Approximate values from a learned model for known or invented materials (not calculations).

| Crystal | Space group | System | Theory | Remark | Result |
|---|---|---|---|---|---|
| cesium pentatitanate | P2$_{1}$/m, No. 11 | (100)-oriented surface | ML-r²SCAN+U | - | ionisation energy 4.40 eV |
| Nb$_{2}$Ti$_{10}$C$_{5}$N$_{7}$ | P6$_{3}$/mmc, No. 194 | - | ML-r²SCAN | - | ω$_{p}$ 3.37 eV |
| Hf$_{2}$Ir$_{2}$LaB | P4/mmm, No. 123 | - | ML-r²SCAN | - | predicted bandgap 0.00 eV |
| KSi$_{3}$O$_{4}$F$_{3}$ | C2/m, No. 12 | F vacancy defect | ML-DD-RSH-CAM | further charges may be stable | (0/-) CTL above the VBM 6.19 eV |
| Sn$_{2}$NiF$_{6}$ | Pa$\bar{3}$, No. 205 | - | ML-r²SCAN+U | - | hole effective mass 5.8 m_e |
| CsAlSi3P4 | P21/m | - | ML-r²SCANh | - | ΔH$_{f}$ -0.47 eV/atom |
| HfSiS/antimonene monolayer | - | - | ML-r²SCAN+rVV10 | - | ideal work of separation (unrelaxed) 0.28 J/m² |
| tin(IV) fluoride | P2$_{1}$/c, No. 14 | F self-interstitial | ML-r²SCAN with HSE06 band edges | further charges may be stable | (0/-) CTL above the VBM 2.79 eV |
| CaRhZr$_{4}$ | Cmmm, No. 65 | - | ML-r²SCAN | - | shear modulus G 38.4 GPa |
| non-crystalline Al–Ti–O–N (29.8 at.% Al, 13.4 at.% Ti, 27.3 at.% O and 29.5 at.% N) | - | - | ML-r²SCAN | a learned potential made the glass | dielectric constant κ (static) 15.7 |
| SnAu$_{2}$Te | P2$_{1}$/m, No. 11 | - | ML-r²SCAN, from the Fermi surface | - | mean intraband plasma frequency 4.67 eV |
| InGaP$_{2}$/amorphous B$_{0.6}$Nb$_{0.4}$O$_{1.9}$ interface | - | - | ML-r²SCAN with hybrid band edges | a learned potential made the glass; this method failed a lab check | barrier height for electrons going from InGaP$_{2}$ to B$_{0.6}$Nb$_{0.4}$O$_{1.9}$ 1.12 eV |
| rhombohedral trifluoride-type AlF$_{3}$(01$\bar{1}$2) covered by Au(111) | - | - | ML-r²SCAN+rVV10 with HSE06 band edges | - | electron barrier height 2.30 eV |
| Y$_{3}$SiN | Cmcm, No. 63 | - | ML-r²SCAN | - | shear modulus G 60 GPa |
| InIr$_{6}$Zr$_{5}$ | Immm, No. 71 | - | ML-r²SCAN | - | ω$_{p}$ 3.76 eV |
| In0.8125Ga0.1875As0.9375P0.0625/AlAs0.4375Sb0.5625 on In0.9625Ga0.0375P(001) | - | - | ML-HSE06 + SOC | this method failed a lab check | barrier height for electrons going from In$_{0.8125}$Ga$_{0.1875}$As$_{0.9375}$P$_{0.0625}$ to AlAs$_{0.4375}$Sb$_{0.5625}$ 0.99 eV |
| NpCa$_{2}$K$_{3}$Se$_{6}$ | C2/m, No. 12 | (10$\bar{1}$)-oriented surface, from the bulk band edges | ML-HSE | - | ionisation energy 5.06 eV |
| ZrRu2 on F-terminated diamond(110) | - | - | ML-r²SCAN | - | interfacial energy -3.22 J/m² |
| Al$_{11}$ZnV$_{4}$ | P4/mmm, No. 123 | - | ML-r²SCAN | - | bulk elastic modulus 121 GPa |
| Sr$_{3}$Tl$_{2}$H$_{6}$P$_{6}$O$_{18}$ | P2$_{1}$2$_{1}$2, No. 18 | - | ML-r²SCAN | - | predicted bandgap 4.94 eV |
| Ti$_{5}$Ge$_{2}$ | C2/c, No. 15 | - | ML-r²SCAN | - | predicted bandgap 0.00 eV |
| CuGeIrS4 | Imma | (011) surface | ML-r²SCAN | - | ionisation energy 5.06 eV |
| Y6ScSn5 | Cmmm | (010) surface | ML-r²SCAN | - | work function φ 3.57 eV |
| C$_{8}$H$_{5}$BrO$_{4}$ | P$\bar{1}$, No. 2 | (30$\bar{2}$)-oriented surface, from the bulk band edges | ML-r²SCAN | - | ionisation energy 6.03 eV |